A fitted model's guesses for materials that may not exist (not simulated directly).

We ran ML-DFT (r2SCAN) on orthorhombic Au3Co24Hf2Ni3Ti4 [Amm2] and found that its P(E_F) is -50 %.
When tetragonal Si3Ta4Zn [I4/mcm] is calculated with ML-DFT (PBEsol), the net magnetization is 0.00 μB per atom.
When orthorhombic Be8Ga4Mo [Pca21] is calculated with ML-DFT (r2SCAN), the v_t is 4.2 km/s.
We ran ML-DFT (r2SCAN) on monoclinic CoVY6 [P21/m] and found that its DOS(E_F) is 0.8 per eV per atom.
We ran ML-DFT (r2SCAN) on rhombohedral Na8O6Sn [R-3] (at 300 kelvin) and found that its phonon frequency below which 50% of the heat is carried is 59 cm-1.
We ran ML-DFT (r2SCAN) on Ta5Sn2C4 [P-3m1] and found that its DOS(E_F) is 0.35 per eV per atom.
When CaVAl2 [Pmmn] is calculated with ML-DFT (r2SCAN), the spontaneous magnetization is 0.00 T.
When rhombohedral IrLaSi [R3] is calculated with ML-DFT (r2SCAN), the R_min at the reflectivity dip is 45 %.
We ran ML-DFT (r2SCAN) on cubic Al3Ir2Y3Zr [Fm-3m] and found that its Re ε_r at 633 nm wavelength is 2.
We ran ML-r2SCAN+rVV10 on rhombohedral Bi4O3Te3 [R3m] (at 300 kelvin) and found that its tunnelling contribution as a percentage of thermal conductivity is 20.
We ran ML-r2SCAN+rVV10 on rhombohedral SSe8Sn3 [R-3m] and found that its product of resistivity and electron mean free path along the most favourable axis is 238 ×10⁻¹⁶ Ω m².
When monoclinic Bi2Hg2O5 [P21/c] is calculated with ML-DFT (r2SCAN), the highest polar LO phonon frequency is 645 cm-1.
We ran ML-HSE06+SOC on the Ge/GaAsSb (Sb content 31.25%) interface (substrate: GaAs(001)) and found that its estimated band gap E_g of GaAs0.6875Sb0.3125 is 0.9 eV.
We ran ML-DFT (r2SCAN) on trigonal Cu2MoNi3 [P-3m1] and found that its characteristic Debye temperature Θ is 414 K.
We ran ML-DFT (r2SCAN) on Mg3Pd4In [P1] and found that its elastic tensor component C12 is 90 GPa.
When monoclinic EuNaO7V2 [P21/c] is calculated with ML-DFT (r2SCAN), the E(VB) − E(VB−1) in the spin channel of the valence-band maximum is 0.00 eV.